Machine-learning estimates, not calculations

When I4/mmm Bi2O2Se(112) on F-43m BP(111)B is calculated with ML-r²SCAN+rVV10, the separation work is 1.5 J m-2.

We ran ML-r²SCAN+rVV10 on tetragonal InBi (102) on an orthorhombic perovskite YScO3 (110) substrate (remark: this method failed a lab check: work of separation) and found that its separation work is 0.7 J m-2.